Crystal & Method & Interfacial dipole energy [eV] \\
\hline
cubic AlP (110)/cubic CdF2 (111) junction, lattice match 2 & ML-r²SCAN+rVV10 & 0.8 \\
CsCl-type TiRe (110)/orthorhombic Sr3P4 (100) junction & ML-r²SCAN+rVV10 & 0.9 \\
cubic TmAu (110)/monoclinic La2SiO5 (010) junction & ML-r²SCAN+rVV10 & 1.3 \\
orthorhombic Au2O3 (010)/cubic NaF (100) junction & ML-r²SCAN+rVV10 & 1.7 \\
C2/m NbTe2(20-1) on C2/c BiVO4(010) & ML-r²SCAN+rVV10 & -0.4 \\
orthorhombic Sr2Ge (001)/rhombohedral ScCl3 (0001) junction & ML-r²SCAN+rVV10 & -2.0 \\
rhombohedral SnSb2Te4 (0001)/cubic ZrO2 (111) junction & ML-r²SCAN+rVV10 & -0.1 \\
cubic NaCl (100)/hexagonal ZnO (11-20) junction & ML-r²SCAN+rVV10 & -0.9 \\
tetragonal Ba2SnO4 (001)/rhombohedral Sb2Te3 (0001) junction & ML-r²SCAN+rVV10 & -0.7 \\
wolframite-type ZnWO4 (010)/tetragonal GeO2 (110) junction, lattice match 2 & ML-r²SCAN+rVV10 & -0.8 \\
I4/mmm Ca4Sb2O(001) on P2/c GdTaO4(010) & ML-r²SCAN+rVV10 & 0.0 \\
cubic CsCl (110)/tetragonal Cu2CdGeSe4 (001) junction & ML-r²SCAN+rVV10 & -1.2 \\